{"compound": "P6222 NbGe2(0001) on Ia-3 Gd2O3(110)", "method": "ML-r²SCAN+rVV10", "interface dipole Δ [eV]": 2.23}
{"compound": "AuAl2Sr6", "space_group": "Immm, no. 71", "method": "ML-r²SCAN", "cohesive energy per atom with spin-orbit coupling (SOC) [eV/atom]": 2.59}